Q: What does ML-r2SCAN, quasi-harmonic to first order give for Cu₃In₂ZnLi (No. 63)?
A: The r²SCAN orientation-averaged coefficient of linear thermal expansion at 300 K is 21.2 ppm/K.

Q: What does ML-r2SCAN give for Ag3PtCd2O6 (C2/m)?
A: The average linear thermal expansivity at T = 300 K is 7.1 ppm/K.

Q: What does ML-r2SCAN give for Ti₄BaN₆ (No. 63)?
A: The average linear thermal expansivity at T = 300 K is 9.8 ppm/K.

Q: What does ML-r2SCAN, quasi-harmonic to first order give for Pt4CO (P21/c)?
A: The r²SCAN orientation-averaged coefficient of linear thermal expansion at 300 K is 6.9 ppm/K.

Task: estimate the ML-r2SCAN result for Sr4SnW2O11 (P-1).
Answer: average linear thermal expansivity at T = 300 K 10.6 ppm/K

Task: estimate the ML-r2SCAN, quasi-harmonic to first order result for Ag₃Mn₃TiLiTe₈ (No. 164).
Answer: r²SCAN orientation-averaged coefficient of linear thermal expansion at 300 K 19.7 ppm/K

Q: What does ML-r2SCAN give for Zr₂GeSi₃ (No. 59)?
A: The average linear thermal expansivity at T = 300 K is 9.2 ppm/K.

Task: estimate the ML-r2SCAN, quasi-harmonic to first order result for Ta2Mo2C3 (C2/m).
Answer: r²SCAN orientation-averaged coefficient of linear thermal expansion at 300 K 5.2 ppm/K